Estimated by a model fitted to DFT

Formula & Method & Remark & Work of separation [J/m²] \\
\hline
Mg2Si(111) covered by Nb3Te(111) & ML-estimated r2SCAN+rVV10 & this method failed a lab check: work of separation & 2.5 \\
LaFeO3(110) covered by Cr2AlC(0001) & ML-estimated r2SCAN+rVV10 & this method failed a lab check: work of separation & 2.1 \\
Al5C3N(0001) covered by Yb(111) & ML-estimated r2SCAN+rVV10 & this method failed a lab check: work of separation & 1.1 \\
BaCu2Se2(001) covered by InTe(110) & ML-estimated r2SCAN+rVV10 & this method failed a lab check: work of separation & 1.1 \\
Fm-3m Al(111) on Fm-3m Co(100) & ML-estimated r2SCAN+rVV10 & - & 4.3 \\
Pm-3m SrHg(100) on P-421c Pd4S(001) & ML-estimated r2SCAN+rVV10 & - & 2.8 \\
Ti4O5(100) covered by Ti(0001) & ML-estimated r2SCAN+rVV10 & - & 3.6 \\
BaB2Se6(001) covered by ScSb(100) & ML-estimated r2SCAN+rVV10 & this method failed a lab check: work of separation & 0.3 \\
LaGa2(0001) covered by TaNi3(001) & ML-estimated r2SCAN+rVV10 & - & 3.5 \\
CuAl2-type Mo2B(101)/Zr(0001) interface & ML-estimated r2SCAN+rVV10 & this method has passed no lab check, and failed one on pairs that react & 4.7 \\
BaSnF6(11-20) covered by Mg2Sn(111) & ML-estimated r2SCAN+rVV10 & - & 0.7 \\
P4/mmm MnAl(001) on P63/m Si3N4(10-10) & ML-estimated r2SCAN+rVV10 & this method failed a lab check: work of separation & 3.2 \\
Mg2PN3(100) covered by MnBi(10-10) & ML-estimated r2SCAN+rVV10 & this method failed a lab check: work of separation & 0.4 \\
Sm2O2Se(01-11) covered by CaS(100) & ML-estimated r2SCAN+rVV10 & - & 0.7 \\
Er(10-10) covered by Nb3Pt(100) & ML-estimated r2SCAN+rVV10 & - & 3.5 \\
P(010) covered by Hf2Si(211) & ML-estimated r2SCAN+rVV10 & this method failed a lab check: work of separation & 2.1 \\
Cr2O3(01-12) covered by HfO2(010) [Pbca] & ML-estimated r2SCAN+rVV10 & - & 3.1 \\
CaCl2(010) covered by Y3TaO7(100) & ML-estimated r2SCAN+rVV10 & - & 0.7 \\
Ca3Ti2O7(110) covered by AlN(11-20) & ML-estimated r2SCAN+rVV10 & - & 2.2 \\
P63/mmc RhTe(10-10) on P-3m1 PdTe2(0001) & ML-estimated r2SCAN+rVV10 & - & 0.5 \\
SiGe(110) covered by Sb2AsS2(20-1) & ML-estimated r2SCAN+rVV10 & - & 0.9 \\
MgBr2(0001) covered by WC(10-11) & ML-estimated r2SCAN+rVV10 & this method failed a lab check: work of separation & 0.4 \\
FePt(001) covered by LaMg3(111) & ML-estimated r2SCAN+rVV10 & - & 3.1 \\
Ta(111) covered by Fe(100) & ML-estimated r2SCAN+rVV10 & - & 4.6 \\